MnFeIn2O6 (R3m) by ML-r2SCAN+U+rVV10 -> formation energy -1.9 eV per atom
C24H20SrI10O6 (P-1) by ML-r2SCAN+rVV10 -> electron effective mass 4 electron masses
a-Si0.77La0.12Ti0.06Zr0.05O1.94 by ML-r2SCAN+rVV10 (remark: a learned potential made the glass) -> formation energy -3.1 eV/atom
BaSb (P-6m2) by ML-r2SCAN+rVV10 -> estimated band gap 0.1 eV
Bi(0001) on Sc2O3(110) (bixbyite structure) by ML-r2SCAN+rVV10 with HSE06 band edges -> electron barrier 2.9 eV
a-As31Co12S32Sb25 by ML-r2SCAN+rVV10 (remark: a learned potential made the glass) -> formation energy -0.1 eV/atom
P4/mmm MnPt(001) on Pnma CaTiO3(010) by ML-r2SCAN+rVV10 with HSE06 band edges (remark: this method failed a lab check) -> electron barrier 0.3 eV
Cu2HfGe (P63/mmc), (11-20) surface by ML-r2SCAN -> work function 4.7 eV
Cs2Ge2O3Se2 (P-43m), temperature: 300 by ML-r2SCAN -> mean lattice thermal conductivity with one isotope of each element at 300 K by the Boltzmann equation in r2SCAN 0.4 W/(m K)
crystalline Ru3Pd on top of a-HfO2, with 7 O/nm² at the interface by ML-r2SCAN (remark: a learned potential made the glass) -> unrelaxed work of separation 1.7 J/m²
amorphous Ge18Sb25Se52Te5 by ML-r2SCAN+D3 (remark: a learned potential made the glass) -> estimated gap without tail states 1.5 eV
B3H6C9N10 (P2_1/c), (10-1) surface by ML-r2SCAN -> surface energy 0.1 J/m²
Eu/InGaP2(110) contact by ML-r2SCAN -> interface energy -2.7 J/m²
LiCe9Zr2As6N9 (P-1), point defect B_{N} by ML-DD-RSH-CAM (remark: further charges may be stable) -> transition level above valence band (0/-1) 0.5 eV
BaNd2SrO5 (Immm), (010) surface by ML-r2SCAN+U -> surface energy 0.8 J/m²
CsZrHI4 (R3) by ML-r2SCAN -> electronic permittivity 4.4
Na3MoO3N (Pmn21) by ML-r2SCAN and HSE06 -> static dielectric constant 5.2
K2PbF6 (potassium hexafluoroplumbate(IV)) (P-3m1) by ML-r2SCAN0 -> estimated band gap 7.0 eV
MgSe (magnesium selenide) (F-43m), selenium vacancy hopping, path: the easiest by ML-r2SCAN+rVV10 on a learned potential's paths -> migration barrier 1.3 eV
CaMgGe2N4 (Fmmm), carriers: holes by ML-HSE06 with spin-orbit coupling where it matters, averaged at 300 K, over all directions -> mean hole mass in HSE06 1.3 mₑ
SrLi2Mg5Zn2Os (Cmmm) by ML-r2SCAN -> bulk modulus 42 GPa
KNdTe2(10-14) (R-3m)/Sr3SiO(100) (Pnma) interface by ML-r2SCAN+rVV10 with HSE06 band edges (remark: 4f levels left out) -> valence offset (film less substrate) -1.7 eV
AgLaFeWO6 (P2_1), interchange of one La atom and one Ag atom, charge: 0 by ML-r2SCAN+U -> energy to exchange two nearby atoms 1.2 eV
Li2LaBiSe4 (P2/m) by ML-HSE06 -> estimated band gap 2.1 eV
InP(111)B (F-43m)/MgNb2O6(100) (Pbcn) interface by ML-r2SCAN+rVV10 with HSE06 band edges -> valence offset (film less substrate) 3.2 eV
Mn3V3Se8 (Cmmm) by ML-r2SCAN -> shear modulus 32 GPa
R-3m Sb2Te3(0001) on R-3m RbLaSe2(10-14) by ML-r2SCAN+rVV10 with HSE06 band edges -> valence offset (film less substrate) 0.5 eV
TaC(100) (Fm-3m) contact on PbSe(111) (Fm-3m) by ML-r2SCAN+rVV10 with HSE06 band edges (remark: this method failed a lab check) -> electron barrier -0.3 eV
P21/m ZrS3(001) on P63/mmc Ru(0001) by ML-r2SCAN+rVV10 (remark: this method failed a lab check) -> work of separation 2.3 J/m²
ZnAl2 (Fm-3m), interchange of one Al atom and one Zn atom, charge: 0 by ML-r2SCAN -> energy to exchange two nearby atoms 0.3 eV
Ca3BN3 (P4/mmm) by ML-r2SCAN -> estimated band gap 0.7 eV
Ca2Mg3Zn4Cr3O18 (Pm) by ML-r2SCAN+U -> hole mass 5 m_e